Estimates for ideal, clean interfaces

At the ML-r²SCAN+rVV10 level, R-3m RbSmO2(0001) on Cmc21 K2S3(110) shows a separation work of 0.43 J/m2. According to ML-r²SCAN+rVV10, the Cr(110)/Al(111) interface has a separation work of 3.8 J/m2. According to ML-r²SCAN+rVV10, the NbC(100)/AgYTe2(100) interface (remark: this method failed a lab check: work of separation) has a separation work of 0.47 J/m2. According to ML-r²SCAN+rVV10, the ScTe(10-10)/TlBiS2(0001) interface (remark: this method failed a lab check: work of separation) has a separation work of 0.41 J/m2. At the ML-r²SCAN+rVV10 level, the Co2FeSi(100)/Cu2ZnSnS4(100) interface (remark: this method failed a lab check: work of separation) shows a separation work of 2.45 J/m2. According to ML-r²SCAN+rVV10, Pnma LaGaO3(110) on Cmc21 Si2N2O(100) has a separation work of 2.68 J/m2. According to ML-r²SCAN+rVV10, the Pd3S(111)/SrNb4O6(001) interface has a separation work of 1.81 J/m2. At the ML-r²SCAN+rVV10 level, the Ru(10-10)/SeO2(100) interface (remark: this method failed a lab check: work of separation) shows a separation work of 1.53 J/m2. According to ML-r²SCAN+rVV10, the body-centered cubic W(100)/Mo(110) interface has a separation work of 5.99 J/m2. At the ML-r²SCAN+rVV10 level, the VTc(111)/ZrGe2(021) interface shows a separation work of 3.68 J/m2. At the ML-r²SCAN+rVV10 level, the Pm(0001)/CsH(100) interface (remark: this method failed a lab check: work of separation) shows a separation work of 0.62 J/m2. According to ML-r²SCAN+rVV10, P4132 Mo3Al2C(100) on P42/mmc PtS(101) (remark: this method failed a lab check: work of separation) has a separation work of 2.9 J/m2. According to ML-r²SCAN+rVV10, the TiIr3(100)/TaMoN(001) interface has a separation work of 3.22 J/m2. According to ML-r²SCAN+rVV10, Au(001) bonded to NiGe(210) (remark: this method has passed no lab check, and failed one on pairs that react) has an ideal work of separation (W_sep) of 2.21 J/m2. According to ML-r²SCAN+rVV10, the TiSi2(001) [Fddd]/CdO(100) interface (remark: this method failed a lab check: work of separation) has a separation work of 1.78 J/m2. According to ML-r²SCAN+rVV10, the WC(10-10)/LaZn(110) interface has a separation work of 3.36 J/m2. At the ML-r²SCAN+rVV10 level, the ThNi2(0001)/In(001) interface shows a separation work of 2.82 J/m2. At the ML-r²SCAN+rVV10 level, the tetragonal GeO2(110)/SnF3(110) interface shows a separation work of 0.88 J/m2. At the ML-r²SCAN+rVV10 level, the CsH(100)/CsPbCl3(100) interface shows a separation work of 0.4 J/m2. At the ML-r²SCAN+rVV10 level, the trigonal La2O3(0001)/BeS(111)B interface shows a separation work of 1.53 J/m2. At the ML-r²SCAN+rVV10 level, the BaH2(001)/Rb2P3(111) interface shows a separation work of 0.51 J/m2. According to ML-r²SCAN+rVV10, the NiSi(011)/MgAg(111) interface has a separation work of 2.38 J/m2. According to ML-r²SCAN+rVV10, the NiAs(10-10)/Ti2AlC(0001) interface has a separation work of 3.6 J/m2. According to ML-r²SCAN+rVV10, the Pt2Ge(10-10)/FeAl6(001) interface has a separation work of 3.78 J/m2. At the ML-r²SCAN+rVV10 level, the HfSiS(001)/HfGeO4(001) interface (remark: this method failed a lab check: work of separation) shows a separation work of 1.34 J/m2. According to ML-r²SCAN+rVV10, P63/mmc Nb2GaC(0001) on I4/mcm Cr5B3(101) has a separation work of 5.65 J/m2. According to ML-r²SCAN+rVV10, Im-3m Nb(110) on Pmn21 Te2SO7(110) (remark: this method failed a lab check: work of separation) has a separation work of 2.84 J/m2. According to ML-r²SCAN+rVV10, the MoB2(10-14)/tetragonal YSi2(101) interface has a separation work of 2.7 J/m2. At the ML-r²SCAN+rVV10 level, I4/mcm TiSb2(112) on Pn-3m SiC2N4(111) (remark: this method failed a lab check: work of separation) shows a separation work of 1.15 J/m2. According to ML-r²SCAN+rVV10, Al(111) bonded to polar orthorhombic hafnia-type HfO2(210) (remark: this method failed a lab check: a work of adhesion's change between two substrates) has an ideal work of separation (W_sep) of 1.27 J/m2. According to ML-r²SCAN+rVV10, the SiTe2(10-10)/MgSc2S4(110) interface (remark: this method failed a lab check: work of separation) has a separation work of 0.37 J/m2. According to ML-r²SCAN+rVV10, P63/mmc Os(0001) on P4/mmm MnPt(110) has a separation work of 4.56 J/m2.